# Machine-learning estimates for possibly hypothetical materials (not calculations)

LaSi contact to 3C-SiC(001) by ML-r2SCAN with HSE06 band edges (remark: this method failed a lab check) -> Schottky barrier to the conduction band 0.4 eV
Ni5Ga3 contact to c-BN(001) by ML-r2SCAN with HSE06 band edges (remark: this method failed a lab check) -> Schottky barrier to the conduction band 3.3 eV
Nb3Sn contact to Si(110), with segregated B by ML-r2SCAN with HSE06 band edges (remark: this method failed a lab check) -> Schottky barrier to the conduction band 0.4 eV
FeSn on 3C-SiC(001) by ML-r2SCAN with HSE06 band edges (remark: this method failed a lab check) -> Schottky barrier to the conduction band 0.4 eV
NbRh3 contact to ZnO(10-10) by ML-r2SCAN with HSE06 band edges (remark: this method failed a lab check) -> Schottky barrier to the conduction band 0.0 eV
Rh3Se8 on Si(111), with segregated Sb by ML-r2SCAN with HSE06 band edges (remark: this method failed a lab check) -> Schottky barrier to the conduction band 0.3 eV
LaPd3 contact to InAlP2(110) by ML-r2SCAN with HSE06 band edges (remark: this method failed a lab check) -> Schottky barrier to the conduction band 1.1 eV
RuSb contact to Si(110) by ML-r2SCAN with HSE06 band edges (remark: this method failed a lab check) -> Schottky barrier to the conduction band 0.5 eV
ScB2 contact to InP(110) by ML-r2SCAN with HSE06 band edges (remark: this method failed a lab check) -> Schottky barrier to the conduction band 0.3 eV
Nb3Sn contact to β-Ga2O3(-201) by ML-r2SCAN with HSE06 band edges (remark: this method failed a lab check) -> Schottky barrier to the conduction band 0.0 eV
YPt2 contact to ZnSe(110) by ML-r2SCAN with HSE06 band edges (remark: this method failed a lab check) -> Schottky barrier to the conduction band 0.7 eV
Ni2In3 on O-terminated diamond(110) by ML-r2SCAN with HSE06 band edges (remark: this method failed a lab check) -> Schottky barrier to the conduction band 3.7 eV
PtBi on SiGe(001) by ML-r2SCAN with HSE06 band edges (remark: this method failed a lab check) -> Schottky barrier to the conduction band 0.8 eV
Mo2N contact to GaN(000-1) by ML-r2SCAN with HSE06 band edges (remark: this method failed a lab check) -> Schottky barrier to the conduction band 1.4 eV
TiRh3 contact to GaAs(110) by ML-r2SCAN with HSE06 band edges (remark: this method failed a lab check) -> Schottky barrier to the conduction band 0.6 eV
RuAl on AlGaN2(0001) by ML-r2SCAN with HSE06 band edges (remark: this method failed a lab check) -> Schottky barrier to the conduction band 2.1 eV
ScSe contact to AlGaN2(0001) by ML-r2SCAN with HSE06 band edges (remark: this method failed a lab check) -> Schottky barrier to the conduction band 1.4 eV
Ni3Sn4 contact to AlGaN2(0001) by ML-r2SCAN with HSE06 band edges (remark: this method failed a lab check) -> Schottky barrier to the conduction band 1.7 eV
ZrC on ZnO(000-1) by ML-r2SCAN with HSE06 band edges (remark: this method failed a lab check) -> Schottky barrier to the conduction band 0.1 eV
ZrSi2 on ZnO(0001) by ML-r2SCAN with HSE06 band edges (remark: this method failed a lab check) -> Schottky barrier to the conduction band -0.8 eV
Sb contact to diamond(110) by ML-r2SCAN with HSE06 band edges (remark: this method failed a lab check) -> Schottky barrier to the conduction band 4.1 eV
NbIr on ZnO(000-1) by ML-r2SCAN with HSE06 band edges (remark: this method failed a lab check) -> Schottky barrier to the conduction band 0.0 eV
TiH2 contact to Si(001) by ML-r2SCAN with HSE06 band edges (remark: this method failed a lab check) -> Schottky barrier to the conduction band 0.3 eV
RuGa contact to ZnO(000-1) by ML-r2SCAN with HSE06 band edges (remark: this method failed a lab check) -> Schottky barrier to the conduction band -0.1 eV